NaNbO₃/La₀.₅Bi₀.₅Al₀.₂₅Sc₀.₇₅O₃, coherently strained to (001)-oriented LaScO₃ by an ML model of a dielectric-dependent hybrid with spin–orbit coupling (remark: this method failed a lab check) -> barrier height for holes going from the first layer to the second layer -0.37 eV
Ni₂Sc₄V₃O₂ in Cm by ML-r²SCAN -> predicted VBM–CBM gap 0.00 eV
Li18Mg2BeTe12 in Cmcm by ML-r²SCAN -> mean κ_lat at room temperature with no phonon–isotope scattering (r2SCAN phonon BTE) 1.57 W/(m K)
USeS(1 0 0) slab in Pnma by ML-r²SCAN -> E_vac − E_F 5.25 eV
a-Al₀.₉₄Sn₀.₀₆O₁.₅₃ by ML-r²SCAN+rVV10 (remark: a learned potential made the glass) -> dens. 3.52 g cm⁻³
CuAcSnSeS2 in Cmcm, (100) surface, from the bulk band edges by ML-r²SCAN -> E_vac − E_VBM 4.72 eV
amorphous Si6Se71Te23 by ML-r²SCAN+rVV10 (remark: a learned potential made the glass) -> energy of formation from the elements 0.02 eV/atom
Ta₃V₉Se₄ in P2₁/c, point defect Vac(Ta)⁰, Ta-rich by ML-r²SCAN -> formation energy E_f 2.32 eV
a-Ti₀.₅₉Bi₀.₃₈Ge₀.₀₃O₁.₈₁ by ML-r²SCAN+rVV10 (remark: a learned potential made the glass) -> elastic modulus 84 GPa
thoreaulite (SnTa₂O₆), (1 0 0) surface plane, from the bulk band edges by ML-r²SCAN -> E_vac − E_VBM 5.25 eV
C₂₄F₁₈S₆ in P1̄ by ML-HSE06 -> predicted VBM–CBM gap 3.20 eV
Os impurity in Ta at T = 900 K by ML-r²SCAN -> ΔG_seg at grain boundaries -0.36 eV
MgTcMo₇SeS₁₆(0 1 0) slab in Pmc2₁, from the bulk band edges by ML-r²SCAN+rVV10 -> E_vac − E_VBM 5.35 eV
amorphous La66As34 oxide by an ML model of a learned potential -> dens. 5.46 g cm⁻³
GaCr(BO₃)₂ in R3̄ by ML-HSE06 -> predicted VBM–CBM gap 5.09 eV
Fe3Co4Si in Im-3m by ML-r²SCAN -> bulk modulus B 216 GPa